Estimates, from a fitted model

Columns: ML-estimated band gap [electron volts]; ML-estimated volume per atom V₀ [Å³]
Zn0.1Cd0.9Sb [Pbca]: 0.49, 28.4
Ba2GdInS5: 2.90, 26.5
H7VC2O2: 3.84, 8.83
Li0.37Zn0.9Ge1.1Ga0.63P3: 1.89, 20.1
In2CuTe4: 0.88, 31.7
Ba2Li6FeAsS8: 1.75, 20.6
Ba3In0.88Sc1.12S6: 2.64, 25.9
Ge0.45Sn0.55S: 1.35, 22.8
CaLa0.9Tm0.1SbO: 1.31, 24.2
CsHgC3S2.97Te0.03N3 [P2_1/c]: 3.40, 22.6
Ba4MnS5 [P3m1]: 2.77, 28.9
Y4GeS4: 0.97, 23.7
Ti0.05Zr0.95O2: 4.66, 11.40
V1.85Ti0.15O3 [R-3c]: 0.43, 9.95
Cu1.9Ag0.1ZnSnSe4: 1.00, 23.1
C2ON3Br2: 2.75, 18.01
Li0.12Tl1.88GeTe3: 0.50, 32.0
Ho1.75Y0.25S3: 2.40, 22.6
Tl0.3K0.7I [Pm-3m]: 3.66, 42.7
Sr2Y2TiCu6Se10: 1.12, 22.0
GaN0.85As0.15 [P6_3mc]: 2.20, 12.82
Ag2ZnSi0.56Ge0.44S4 [I-4]: 2.80, 20.9
GaBiS3: 1.83, 24.2
SrNbPO2: 1.11, 15.98
BaTm1.75Sc0.25Se4: 2.02, 27.4
AlPSe4: 2.36, 26.9
Si0.92N0.08: 0.82, 18.39
MnC2(OAs)2: 2.75, 18.02
Tl0.098Ga0.902N: 2.59, 11.99
In9AgSe14: 1.29, 27.9
Al3Si0.9Sn0.1Rb3Se8: 2.77, 29.7
SnSe0.43S1.57: 1.89, 23.4